Estimated by a model fitted to DFT

* P63/mmc Ti2GaC(0001) on Fd-3m YRh2(111): estimated r2SCAN+rVV10 work of separation 3.65 J/m2